{"formula": "RbK2TbV2O8", "sg": "P-3m1, trigonal", "xc": "ML-r²SCAN", "me* [mₑ]": 1.67}
{"formula": "Li(N2H4)(CH4)", "sg": "Cc", "xc": "ML-r2SCAN+rVV10", "predicted VBM–CBM gap [eV]": 3.84}
{"formula": "Li5Rh3Pd2", "sg": "P-6m2, hexagonal", "case": "(20-21)-oriented surface", "xc": "ML-r²SCAN", "WF [eV]": 3.49}
{"formula": "Mn3P", "sg": "P63/mmc, hexagonal", "case": "Mn vacancy diffusion, path: the easiest", "xc": "ML-r2SCAN on a learned potential's paths", "migration energy [eV]": 0.85}
{"formula": "AlCoFe", "sg": "Imma, orthorhombic", "case": "(103)-oriented surface", "xc": "ML-r²SCAN", "WF [eV]": 4.41}
{"formula": "SrCu3", "sg": "I4/mmm, tetragonal", "xc": "ML-r²SCAN", "compression modulus [GPa]": 56}
{"formula": "FrNiAsO4", "sg": "R-3", "xc": "ML-r²SCAN", "hole effective mass mp* [mₑ]": 13.8}
{"formula": "BaTiO3/YScO3 on KSbO3(001)", "xc": "an ML model of a dielectric-dependent hybrid + SOC", "remark": "this method failed a lab check", "VBM of BaTiO3 relative to YScO3 [eV]": 0.24}